Al2ZnHg3B6Cl8F24 (P21, No. 4) by ML-DFT-r2SCAN → mean electron effective mass 0.94 m_e
LaCo4Ni (P-6m2, No. 187) by ML-DFT-r2SCAN → plasma frequency 3.76 eV